Calculated results with some random noise added

Q: What does approximate hybrid DFT (HSE06) give for the complex formed by a substitutional Au atom and an interstitial Mn atom (Au(Si)–Mnᵢ) in silicon (remark: Au_Si–Mn_i(+2) may not be converged; at or just beyond a band edge in HSE06)?
A: The ε(+2/+1) − Ev is 0.15 eV.